Estimates, from a fitted model

For each compound: ML-estimated energy gap [eV]; ML-estimated thermal conductivity [W/(m K)]; ML-estimated highest phonon frequency [meV]; ML-estimated enthalpy of formation ΔH_f [eV atom⁻¹]; ML-estimated Debye temperature [K]
Cu6PS4.97Se0.03Cl: 2.21, 0.87, 63.4, -0.38, 284
K2Eu2Au2O7: 1.99, 2.89, 77.1, -1.9, 253
Cs3Pr3MnCl14: 4.81, 0.65, 32.1, -2.4, 177
SnP2O6: 5.13, 2.64, 154, -2.2, 343
Cs2In2S5: 2.86, 0.85, 48.5, -1.0, 162
BaCuYSe3: 2.01, 1.25, 24.9, -1.8, 230
In4.9Bi21.1S38: 1.06, 0.70, 36.6, -0.38, 196
Ni0.94La0.06O (Fm-3m): 3.61, 12.5, 64.5, -1.4, 572
Ho3Cd2Ag3Te6Se2: 1.16, 0.59, 22.7, -0.9, 170
Zn6O5Cl2: 3.65, 5.0, 79.9, -1.7, 317
Sr3BiP: 0.85, 1.17, 26.0, -1.1, 224
BI4O12Rb (C2): 4.05, 0.91, 133, -0.78, 222
Bi2Ni3S6: 0.40, 1.41, 43.2, -0.42, 259
Na0.1Rb0.9CdTeS2 (Pcca): 2.17, 0.58, 42.2, -0.73, 173
FeN3O9: 3.02, 2.49, 208, -0.50, 281
CrBi2Br2O11: 2.68, 1.07, 117, -0.68, 239
Ba2In2Se4.31S0.69: 2.24, 0.62, 37.8, -1.5, 189
HgICl0.05Br0.95: 2.80, 0.366, 30.0, -0.45, 94.2
Zn0.392Co0.588Cu1.93Si1.03Se4: 1.51, 1.67, 52.0, -0.44, 260
Al2Te1.2Se1.8: 2.78, 2.42, 51.6, -0.9, 222
SrSbO2I: 3.23, 1.20, 74.5, -2.0, 203
SrAg2SnSe3.2S0.8: 1.36, 0.427, 38.1, -0.79, 169
Mo1.48Cu0.37Zn0.66Cd0.44SnS4.1: 1.07, 1.21, 51.7, -0.68, 271
Na2PdBr4O8: 2.07, 1.40, 93.5, -0.54, 206
Rb2AgAuCl6: 1.64, 0.70, 41.2, -1.2, 145
Rb2ZnS2: 3.96, 1.21, 39.9, -1.3, 201
Ge0.6Si0.4O2: 6.32, 8.7, 132, -2.4, 443
NaRb3Nb0.1Mo1.9O8: 4.52, 1.38, 116, -2.2, 257
Cs0.95K0.05TbS2: 3.60, 1.78, 33.8, -2.1, 246
Al0.45Ga1.55O3 (C2/m): 5.16, 12.0, 100, -2.5, 605
LiEuAs3S9: 1.86, 1.37, 60.1, -0.62, 218
Ag2PtO2: 0.43, 2.47, 65.7, -0.34, 178